ML estimates for possibly hypothetical materials.

Crystal & Theory & Remark & Schottky barrier height for electrons [eV] \\
\hline
LaSe(100) on top of YF$_3$(010) & ML-r²SCAN+rVV10 with HSE06 band edges & this method failed a lab check & 1.91 \\